Machine-learning estimates, not calculations

wurtzite ZnO, nearest-neighbour pair of Sc substituting for Zn and an extra Zn atom between lattice sites
functional: ML-HSE06
binding energy in the neutral charge state: -0.26 eV

4H-SiC, complex of one Li atom in an interstitial position and an interstitial Li atom at nearest-neighbour separation
functional: surrogate HSE06
remark: shallow levels aren't counted
transition level above valence band (+2/0): 2.33 eV

m-HfO2, substitutional lithium on the hafnium sublattice next to niobium on the hafnium site
functional: ML-HSE06
fixed-charge binding energy (q = -2): 1.01 eV

α-Al2O3, complex of K at a site normally held by Al and W occupying one Al site at nearest-neighbour separation
functional: ML-HSE06
remark: shallow levels aren't counted
+3/+2 thermodynamic level (from VBM): 0.45 eV